These calculated values have been blurred a little, so none is exact.

If approximate r²SCAN+rVV10 with HSE06 band edges is used for MgAl2Se4/GeS bilayer, the resulting barrier height for electrons going from the bottom layer to the top layer is -0.4 eV.
In the case of HfSe3/HfS3 bilayer, the barrier height for electrons going from the bottom layer to the top layer from approximate r²SCAN+rVV10 with HSE06 band edges is about 0.3 eV.
As for SbI3/Bi2Te2S bilayer, the barrier height for electrons going from the bottom layer to the top layer with approximate r²SCAN+rVV10 with HSE06 band edges comes out at about 0.5 eV.
The approximate r²SCAN+rVV10 with HSE06 band edges data give the barrier height for electrons going from the bottom layer to the top layer for SnS/PbFI bilayer as about 1.28 eV.
For GaS on ZrNCl, the barrier height for electrons going from the bottom layer to the top layer expected from approximate r²SCAN+rVV10 with HSE06 band edges is about 0.89 eV.
For PtO2/HfS3 bilayer, the barrier height for electrons going from the bottom layer to the top layer expected from approximate r²SCAN+rVV10 with HSE06 band edges is -0.7 eV.
Note on BN on MoTe2: barrier height for electrons going from the bottom layer to the top layer with approximate r²SCAN+rVV10 with HSE06 band edges is about 2.4 eV.
Our approximate r²SCAN+rVV10 with HSE06 band edges estimate of the barrier height for electrons going from the bottom layer to the top layer for SnSe2 on HfNCl is about -0.92 eV.
[approximate r²SCAN+rVV10 with HSE06 band edges] The barrier height for electrons going from the bottom layer to the top layer for WSi2N4/ZrNCl bilayer is 1.6 eV.
Entry for SnS2/WTeS bilayer: approximate r²SCAN+rVV10 with HSE06 band edges barrier height for electrons going from the bottom layer to the top layer = -0.57 eV.
With approximate r²SCAN+rVV10 with HSE06 band edges, the barrier height for electrons going from the bottom layer to the top layer for MoS2/MoSi2N4 bilayer is 0.0 eV.
Going by approximate r²SCAN+rVV10 with HSE06 band edges, the barrier height for electrons going from the bottom layer to the top layer for MoSe2/SnSb2Te4 bilayer should be about 0.19 eV.
The barrier height for electrons going from the bottom layer to the top layer for HfS2 on WSe2, according to approximate r²SCAN+rVV10 with HSE06 band edges, is -1.0 eV.
In approximate r²SCAN+rVV10 with HSE06 band edges, the barrier height for electrons going from the bottom layer to the top layer associated with MoSTe on WTeSe is 0.7 eV.
The approximate r²SCAN+rVV10 with HSE06 band edges data give the barrier height for electrons going from the bottom layer to the top layer for PtO2 on SnSb2Te4 as -0.3 eV.
As for PtSTe on PbI2, the barrier height for electrons going from the bottom layer to the top layer with approximate r²SCAN+rVV10 with HSE06 band edges comes out at about 0.6 eV.
Approximate r²SCAN+rVV10 with HSE06 band edges barrier height for electrons going from the bottom layer to the top layer for MoSi2N4/Mo0.25W0.75Te2 bilayer: 0.27 eV.
